Values estimated by a neural network for possibly hypothetical materials:

At the ML-r2SCAN level, Hg4TeSe3 [R3m] shows a predicted energy band gap of 0.00 eV.

According to ML-HSE06, Hf replacing Bi in bismuth iodide [R-3] (remark: further charges may be stable) has a trap level E_t − E_v (+/0) of 2.35 eV.